This document contains no calculations or measurements, only machine-learned estimates of what each named method would give. Some random noise has been added.

In the case of Bi on Ge's site next to interstitial Ru in diamond-cubic Ge (Fd-3m), the pairing energy (positive means attraction) for neutral pair from neutral constituents from ML-predicted DFT-HSE06 is 0.0 eV.
Result for a film of In (101) on Ti₅Si₃ (10-10) (Mn5Si3 type) with manganese at 0.27 monolayer coverage at the interface (remark: this method has passed no lab check, and failed one on pairs that react), ML-predicted r2SCAN+rVV10 level, relaxed separation energy per unit area: 2.1 J m-2.
At the ML-predicted DFT-r2SCAN level, the relaxed adhesion energy (work per area to split the interface, minimized over which surface keeps the impurity) for a layer of Ru (0001) on a substrate of Ga-terminated Ti₂GaC (0001) (211 MAX type) with boron at a coverage of 0.33 ML sandwiched between them (remark: not checked against measurements) is about 3.57 J m-2.
With exchange and correlation described by ML-predicted DFT-HSE06, the binding energy E<sub>b</sub> (neutral defects, positive if bound) for the scandium-tungsten pair (Sc<sub>i</sub>–W<sub>i</sub>) in ceria (CeO<sub>2</sub>) (Fm-3m, cubic) is 0.6 eV.
For the Rh (001)/CaF₂ (111) (fluorite type) boundary decorated with oxygen at an areal density of 2.0 nm^-2 (remark: this method failed a lab check: a work of adhesion's change between two substrates), ML-predicted r2SCAN+rVV10 gives the relaxed work of separation (cost per unit area of detaching the film, with the impurity on the more favourable face) as 0.70 J m-2.
Result for the complex formed when an extra ruthenium atom between lattice sites joins a single Sn3V defect in diamond-cubic Ge, ML-predicted DFT-HSE06 level, incremental binding energy (separate cluster and interstitial minus the combined complex, all neutral): about 2.4 eV.
Question: For As on Ge's site next to Sn on Ge's site in diamond-cubic Ge (Fd-3m), what is the binding energy (positive if they attract) (between neutral defects) in ML-predicted DFT-HSE06? Answer: 0.42 eV.
Entry for In (101) on BaF₂ (111) (fluorite type) with carbon at 6.1 atoms per nm² between them (remark: this method failed a lab check: a work of adhesion's change between two substrates): ML-predicted r2SCAN+rVV10 relaxed work of separation (impurity left on the energetically preferred surface) = 0.61 J m-2.
The value we adopt for the ML-predicted DFT-r2SCAN relaxed interfacial work of separation of Cu (111) on CaO (001) (rock salt type) with a sheet density of 5.0e14 nitrogen atoms per cm² trapped beneath the film (remark: not checked against measurements) is 0.09 J m-2.
The ML-predicted DFT-r2SCAN prediction for the interface segregation energy (referenced to the dopant inside the semiconductor, negative if the best interface site attracts it) of an interstitial nickel atom sitting between the Nb₃Rh film and the Si (100) surface (remark: an idealized interface) is -1.4 eV.
In ML-predicted DFT-HSE06, the complex binding energy for neutral pair from neutral constituents (energy cost of separating the pair) associated with P on C's site next to Re on C's site in C (Fd-3m) is 3.1 eV.
Method: ML-predicted DFT-r2SCAN; property: impurity-modified work of separation; structure: Rh (111) on LiGaO₂ (010) (β-NaFeO2 type) with nitrogen at a dose of 6.2e14 cm^-2 between them (remark: not checked against measurements); value: about 0.6 J m-2.
System: a substitutional Ga atom paired with the Zr interstitial in diamond cubic Si (Fd3̄m, No. 227); functional: ML-predicted DFT-HSE06; E_bind for neutral pair from neutral constituents (positive = bound): about 1.6 eV.
When the Li_i defect placed at the Cr₃Si (A15)-on-Si (100) interface (remark: an idealized interface) is treated with ML-predicted DFT-r2SCAN, the interface segregation energy (referenced to the dopant inside the semiconductor, negative if the best interface site attracts it) is -0.6 eV.
Turning to a pair made of the Fe interstitial and the Ru interstitial in zincblende Si0.5Ge0.5 (an ordered alloy), the ML-predicted DFT-HSE06 E_b (positive means attraction) for neutral pair from neutral constituents amounts to 0.9 eV.
Modelling an extra lithium atom between lattice sites at the interface that Ge (100) forms with PtGe₂ (remark: an idealized interface) with ML-predicted DFT-r2SCAN, one finds that the solute segregation energy (energy with the dopant at its preferred interface site less that with it in the semiconductor) is about -0.5 eV.
